Machine-learning estimates, not calculations

[ML-HSE06] 4H-SiC (P63mc), first-neighbour pair formed by the C monovacancy and the Na interstitial (remark: shallow levels aren't counted): position of the +3/+2 level above the VBM = 0.85 eV
[ML-HSE06] InGaZnO4 (P2/m), nearest-neighbour configuration of a single Sc atom replacing In and interstitial Zn, an ordered alloy (remark: shallow levels aren't counted): ε(+3/+2) referenced to the valence band edge = 0.29 eV
[surrogate HSE06] 2H-WS2 (P63/mmc), tellurium at a sulfur site beside germanium in place of one tungsten atom (remark: shallow levels aren't counted): transition level above valence band (-1/-2) = 0.73 eV
[estimated HSE06] anatase TiO2 (I41/amd), Be_Ti substitution paired with substitutional Mn on the Ti sublattice (remark: shallow levels aren't counted): +3/+1 charge-state transition energy above the VBM = 0.81 eV
[estimated HSE06] 3C-GaP, first-neighbour pair formed by In on the Ga sublattice and the Sr-on-Ga substitution (remark: shallow levels aren't counted): ε(+1/0) above the valence band maximum = 0.07 eV
[estimated HSE06] wurtzite ZnO, first-neighbour pair formed by a single Se atom replacing O and Br on the O sublattice (remark: shallow levels aren't counted): (+2/+1) level measured from the valence band maximum = 0.06 eV
[surrogate HSE06] rhombohedral LaAlO3 (R-3c), first-neighbour pair formed by substitutional Fe on the La site and H at an interstitial site (remark: shallow levels aren't counted): transition level above valence band (+1/0) = 2.22 eV
[ML-estimated HSE06] bulk 2H-MoS2, Zn-on-Mo substitution and a single Mo interstitial on neighbouring sites (remark: shallow levels aren't counted): ε(+1/0) referenced to the valence band edge = 0.04 eV
[estimated HSE06] hexagonal La2O3, Re substituting for La beside Cl in place of one O atom (remark: shallow levels aren't counted): transition level above valence band (+5/+4) = 1.6 eV
[ML-predicted HSE06] monoclinic HfO2 (P21/c), B_Hf-Sc_Hf complex (remark: shallow levels aren't counted): 0/-2 level relative to the VBM = 1.33 eV
[ML-HSE06] wurtzite GaN, substitutional Ag on the Ga site adjacent to substitutional Be on the Ga site (remark: shallow levels aren't counted): transition level above valence band (-1/-2) = 1.33 eV
[surrogate HSE06] HfZrO4 (Pc), nearest-neighbor pair of interstitial Cr and substitutional C on the O sublattice, an ordered alloy (remark: shallow levels aren't counted): transition level for 0/-1 relative to the VBM = 3.7 eV
[estimated HSE06] monoclinic ZrO2, Hf-on-Zr substitution and one Cl atom in an interstitial position side by side (remark: shallow levels aren't counted): +1/0 level, VBM-referenced = 2.38 eV
[ML-HSE06] bixbyite In2O3 (Ia-3), interstitial Be in the first coordination shell of a single Cu interstitial (remark: shallow levels aren't counted): ε(+3/+1) referenced to the valence band edge = 2.41 eV
[ML-estimated HSE06] Si-I, Ag on Si's site next to Bi on Si's site (remark: shallow levels aren't counted): location of ε(+1/0) above the valence band edge = 0.33 eV
[ML-estimated HSE06] tetragonal GeO2, Cu_i-N_i complex (remark: shallow levels aren't counted): +2/+1 ionization level above the VBM = 1.71 eV